Q: What does ML-r2SCAN give for Al4Ca9Sr3N12 in C2, No. 5?
A: The zero-point energy is 60.6 meV per atom.

Task: estimate the ML-r²SCAN+U result for SrFeSn2F8 in P-1.
Answer: zero-point energy 38.7 meV per atom

Q: What does ML-r²SCAN+U give for CaGe2O4 in Pbcm, No. 57?
A: The zero-point energy is 65.7 meV per atom.

Q: What does ML-r²SCAN+rVV10 give for BiNiCr11Sb3S22 in C2, No. 5?
A: The zero-point energy is 43.4 meV per atom.